Surrogate-model predictions

ML-predicted r2SCAN+rVV10 predicts that a TiO2(112) [I4_1/amd]/Y2MoO6(100) [C2/c] stack has a W_sep of 1.52 J m⁻².
ML-predicted r2SCAN+rVV10 gives Pbam Bi2Al4O9(100) on F-43m AlAs(110) a W_sep of 1.44 J m⁻².